Estimates, from a fitted model

# ML-estimated ionization potential [eV]; ML-estimated thermal conductivity [W/(m K)]
CeEuN2, 3.2 4.70
BeSe0.97S0.03, 6.7 47.5
Co₃Ge₂S₂, 5.3 3.03
Al₃P₃N₈, 6.8 20.5
Sr₂.₇Ba₀.₃Ga₂P₄, 4.2 1.57
RbSb₃Te₃S₂, 4.7 0.55
Cu1.8Li0.2SiS3, 5.9 1.38
CrS4N4F3, 7.1 2.41
RbCaI3 (Pm-3m), 6.5 0.68
CoSrSeF, 4.5 2.12
BaZn₂Sb₀.₀₂P₁.₉₈, 4.7 1.98
CH₆NSn₀.₂₅Te₀.₇₅Cl₃, 6.3 0.95
BaGeH₅N₂Cl₃, 6.7 0.86
Ba5Cd2As5F, 3.2 0.91
Sb₂₂O₅₄, 8.4 14.9
Tl₃Sb₂I₉, 6.0 0.336
Cu₁.₇₆Li₀.₂₄SnS₃, 5.4 1.72
Cr₂LiBa₄N₇, 3.2 2.26
ZrS₁.₂₇Se₀.₇₃ (#164), 6.6 6.4
AgMgP, 4.8 2.02
Ca2.9Nd1.1Bi3, 4.0 1.31
Hg₃LaO₃, 5.7 1.22
SnRe₂Tl₂Cl₁₄, 7.0 0.62
CdNaP, 4.3 2.43